Surrogate-model predictions

Compound; Symmetry; Case; Method; Result
m-hafnium oxide; -; defect pair of carbon substituting for hafnium and cadmium substituting for hafnium; estimated HSE06; E_bind for (C_Hf-Cd_Hf)⁺³ from C_Hf⁺² + Cd_Hf⁺¹ (energy cost of separating the pair) 1.03 eV
wurtzite AlN; P63mc; Mn on Al's site next to Ti on Al's site; ML-HSE06; E_bind for (Mn_Al-Ti_Al)⁺¹ from Mn_Al⁰ + Ti_Al⁺¹ (energy cost of separating the pair) 0.17 eV
4H-SiC; P63mc; Pt on C's site next to interstitial N; ML-estimated HSE06; E_bind for (Pt_C-Nᵢ)⁺³ from Pt_C⁺² + Nᵢ⁺¹ (energy cost of separating the pair) 1.08 eV
α-alumina; R-3c; defect pair of manganese substituting for aluminum and sulfur substituting for oxygen; estimated HSE06; E_bind for (Mn_Al-S_O)⁺³ from Mn_Al⁺¹ + S_O⁺² (energy cost of separating the pair) 0.25 eV
silicon; -; defect pair of the fluorine interstitial and the manganese interstitial; ML-estimated HSE06; E_bind for Fermi level at the valence band maximum (energy cost of separating the pair) -0.02 eV
gallium nitride; -; defect pair of arsenic substituting for nitrogen and bromine substituting for nitrogen; ML-HSE06; E_bind for neutral defects (energy cost of separating the pair) 0.17 eV